Machine-learning estimates, not calculations

Task: estimate the ML-predicted HSE06 result for a Ni interstitial beside Ba on the Hf site in monoclinic HfO2.
Answer: binding energy for all-neutral constituents 3.92 eV

Q: What does surrogate HSE06 give for a Cr interstitial paired with a H_i interstitial in α-quartz SiO2?
A: The energy gain upon Cr_i(0) + H_i(-1) → Cr_i–H_i(-1) is 0.76 eV.

Task: estimate the surrogate HSE06 result for the 1NN complex of F at an interstitial site with the Te_O substitutional defect in orthorhombic Si2N2O.
Answer: E_B (neutral) 2.29 eV

Task: estimate the ML-estimated hybrid DFT (HSE06) result for an interstitial H atom adjacent to an interstitial vanadium atom in theta-alumina in #12.
Answer: binding energy (positive if they attract) (H_i(-1) + vanadium_i(+1) → H_i–vanadium_i(0)) 1.4 eV

Q: What does ML-predicted HSE06 give for the nearest-neighbour configuration of a single F interstitial and one Na atom in place of a host In atom in bixbyite In2O3 in Ia-3?
A: The charge-conserving binding energy for Na_In(0) + F_i(0) → Na_In–F_i(0) is 1.17 eV.

Q: What does estimated HSE06 give for Si substituting for O beside Cu on the Al site in rhombohedral LaAlO3?
A: The binding energy of the complex formed via Cu_Al(-1) + Si_O(+1) → Cu_Al–Si_O(0) is 1.99 eV.

Task: estimate the ML-estimated HSE06 result for a Mn_C substitution paired with substitutional P on the C sublattice in 4H-SiC.
Answer: binding energy (positive if they attract) (Fermi level at the conduction band's bottom) 0.39 eV

Task: estimate the estimated HSE06 result for Mg on Si's site next to Re on Si's site in Si-I.
Answer: binding energy with the Fermi level at the valence band's top 1.9 eV